Formula, Space group, Method, Absorption of a small sphere in water (700 to 1350 nm) [μm²/μm³]
monoclinic La4Y3Zn8Bi2Pd17Rh6, No. 12, ML-DFT-r2SCAN, 4.98
tetragonal V2GaSn, No. 127, ML-DFT-r2SCAN, 3.89
hexagonal BaNi2P4, No. 180, ML-DFT-r2SCAN, 6.57
Ag10Pb2Bi, Fmmm, ML-DFT-r2SCAN, 2.95
orthorhombic La3CO2, No. 70, ML-DFT-r2SCAN, 23.8
tetragonal Zr5Ni2In, No. 140, ML-DFT-r2SCAN, 4.85
monoclinic Y2Mn5Cu5, No. 10, ML-DFT-r2SCAN, 5.59
monoclinic Zr6BiSe5, No. 12, ML-r²SCAN+rVV10, 6.39
Y2GeSi, P21/m, ML-DFT-r2SCAN, 7.45
hexagonal Hf16Bi8Sb3N, No. 187, ML-DFT-r2SCAN, 4.85
SrAg2Sb2, P4/nmm, ML-DFT-r2SCAN, 10.7
tetragonal NiAlNbSe3, No. 129, ML-DFT-r2SCAN, 4.68
hexagonal Zr4ZnC3, No. 194, ML-DFT-r2SCAN, 7.34
hexagonal Hf5Pb3Se, No. 193, ML-DFT-r2SCAN, 5.16
hexagonal Sc3NiSi3, No. 194, ML-DFT-r2SCAN, 5.72
tetragonal Hf9InAl2, No. 123, ML-DFT-r2SCAN, 3.95